Output of a DFT surrogate for known or invented materials:

CuTaO3 (space group I4/mmm) was studied in ML-DFT-r2SCAN, where its modulus of elasticity in shear equals 48.2 GPa.